Within ML-evGW0, Li4Hg2O3 (space group P31m) is found to have an estimated band gap of 2.75 eV.

Within ML-HSE06, Sr6USe8 (space group Fm-3m) is found to have an estimated band gap of 2.34 eV.

trigonal GaPaSiO<sub>6</sub> (space group P-31c) was studied in ML-r2SCAN, where its estimated band gap equals 3.03 eV.

A (201)-oriented surface of orthorhombic LaCoInO<sub>5</sub> (space group Pbam) was studied in ML-r2SCAN+U, where its ionization potential equals 5.40 eV.

Within ML-r2SCAN, tetragonal In<sub>2</sub>Pd<sub>4</sub>SnW<sub>3</sub> (space group P-4m2) is found to have a plasma frequency of 3.82 eV.

The (-311) surface of Ni7PtAl8 (space group P-1) was studied in ML-r2SCAN, where its work function equals 4.78 eV.

Within ML-r2SCAN+rVV10, a-Si<sub>0.79</sub>La<sub>0.21</sub>O<sub>0.79</sub>N<sub>0.73</sub> (remark: a learned potential made the glass) is found to have a formation energy of -2.19 eV/atom.

Within ML-r2SCAN+rVV10, a Re(0001) coating on Al-terminated V<sub>2</sub>AlC(0001) (remark: this method failed a lab check) is found to have a work of separation of 4.51 J/m².

trigonal PrFe<sub>4</sub>NiSb<sub>13</sub>As (space group P3m1) was studied in ML-r2SCAN (remark: 4f levels left out), where its estimated band gap equals 0.00 eV.

a-SiO<sub>2</sub>/a-HfO<sub>2</sub> (oxide layer: 75% Ca + 25% Po) was studied in ML-r2SCAN (remark: a learned potential made the glass; this method failed a lab check; the HfO2 is largely crystalline), where its threshold shift equals -0.982 V.

Ta migration by the vacancy mechanism in MnTa7 (space group P-6m2) (path: the easiest) was studied in ML-r2SCAN on a learned potential's paths, where its migration barrier equals 1.08 eV.

Within ML-r2SCAN+rVV10, a Cu(001) coating on Sr-terminated SrZrO<sub>3</sub>(010) (remark: this method failed a lab check) is found to have a work of separation of 1.00 J/m².